| compound | space group | system | theory | remark | result |
|---|---|---|---|---|---|
| scandium titanium phosphide (ScTi4P5) | Cmcm, #63 | - | ML-r2SCAN+rVV10 | - | plasma frequency ω_p 3.4 eV |
| CdAsP | P41212, #92 | temperature: 300 | ML-r2SCAN+rVV10 | - | isotope-pure κ_ph at T = 300 K, averaged over directions (BTE, r2SCAN) 5 W/m-K |
| hexagonal Hf(10-10) on orthorhombic BiVO4(010) | - | - | ML-r2SCAN+rVV10 with HSE06 band edges | this method failed a lab check | E_c − E_F at the interface 0.3 eV |
| amorphous Ge–Al–Ti–O–N (17.7 at.% Ge, 16.9 at.% Al, 4.7 at.% Ti, 41.2 at.% O and 19.4 at.% N) | - | - | an ML model of a learned potential | - | dens. 3.6 g/cm3 |